Properties predicted by machine learning (not first-principles results)

Calculations on the InGaP (In content 87.5%)/MgS heterojunction on a (110) In0.1875Ga0.8125P substrate with ML-HSE06 with spin–orbit coupling (remark: this method failed a lab check) yield a CBO (MgS relative to In0.875Ga0.125P) of 0.72 eV.
Calculations on the AlGaSb (Al content 43.75%)/GaAsSb (Sb content 93.75%) heterojunction on a (001) InAs substrate with ML-HSE06 with spin–orbit coupling (remark: this method failed a lab check) yield a CBO (GaAs0.0625Sb0.9375 relative to Al0.4375Ga0.5625Sb) of -0.42 eV.